cubic Ag3Zn2Mg9Y4 [Pm-3m, #221] was studied in ML-DFT (r2SCAN), where its room-temperature resistivity equals 32 μΩ-cm.

tetragonal Ru2InSi2 [I4/mmm, #139] was studied in ML-DFT (r2SCAN), where its room-temperature resistivity equals 15 μΩ-cm.

hexagonal InTa3C2 [P6_3/mmc, #194] was studied in ML-DFT-PBEsol, where its room-temperature resistivity equals 34 μΩ-cm.

Within ML-DFT (r2SCAN), tetragonal CuTh2B10 [I4/m, #87] is found to have a room-temperature resistivity of 14 μΩ-cm.

Within ML-DFT (r2SCAN), tetragonal HfSiSe [P4/nmm, #129] is found to have a room-temperature resistivity of 17 μΩ-cm.

triclinic Sc2Zr8SN7 [P1, #1] was studied in ML-DFT (r2SCAN), where its room-temperature resistivity equals 61 μΩ-cm.

hexagonal InY3S2 [P6_3/mmc, #194] was studied in ML-DFT (r2SCAN), where its room-temperature resistivity equals 68 μΩ-cm.

monoclinic Ti4GeSi3 [P2_1/m, #11] was studied in ML-DFT (r2SCAN), where its room-temperature resistivity equals 24 μΩ-cm.

tetragonal Al3CoDy3Ge2 [I4/mmm, #139] was studied in ML-DFT (r2SCAN), where its room-temperature resistivity equals 41 μΩ-cm.

Within ML-DFT (r2SCAN), tetragonal LaTe4 [P4/mcc, #124] is found to have a room-temperature resistivity of 102 μΩ-cm.

rhombohedral Cu2Ac3BaSb8 [R32, #155] was studied in ML-DFT (r2SCAN), where its room-temperature resistivity equals 44 μΩ-cm.

Within ML-PBEsol + SOC, rhombohedral Zr3La3Te2S2 [R3m, #160] is found to have a room-temperature resistivity of 73 μΩ-cm.

Within ML-DFT-PBEsol, Ca3Rh4Ge4 [Immm] is found to have a room-temperature resistivity of 39 μΩ-cm.

Within ML-DFT-PBEsol, Fe8O [I4/mmm] is found to have a room-temperature resistivity of 21 μΩ-cm.

Sc6Ta3In3PtN3O4 [P4/mmm] was studied in ML-DFT (r2SCAN), where its room-temperature resistivity equals 33 μΩ-cm.

orthorhombic Al5La9Ge6 [Cmce, #64] was studied in ML-PBEsol + SOC, where its room-temperature resistivity equals 206 μΩ-cm.

Within ML-DFT (r2SCAN), rhombohedral Bi6Co2TiTaS2 [R3m, #160] is found to have a room-temperature resistivity of 66 μΩ-cm.

Within ML-DFT (r2SCAN), LaTi15Si15 [I-42d] is found to have a room-temperature resistivity of 93 μΩ-cm.

Within ML-DFT (r2SCAN), trigonal Mo3Zn19V3Cs2 [P-3m1, #164] is found to have a room-temperature resistivity of 68 μΩ-cm.

Ca2Sn3BiIr4 [P1] was studied in ML-DFT (r2SCAN), where its room-temperature resistivity equals 67 μΩ-cm.

Within ML-DFT-PBEsol, hexagonal PtNiGd [P-62m, #189] is found to have a room-temperature resistivity of 34 μΩ-cm.

Within ML-DFT (r2SCAN), hexagonal Mo3Zn2Sc3 [P-62m, #189] is found to have a room-temperature resistivity of 76 μΩ-cm.

orthorhombic PtB [Pnma, #62] was studied in ML-DFT-PBEsol, where its room-temperature resistivity equals 17 μΩ-cm.

monoclinic PdNi6Cr2 [C2/m, #12] was studied in ML-DFT-PBEsol, where its room-temperature resistivity equals 46 μΩ-cm.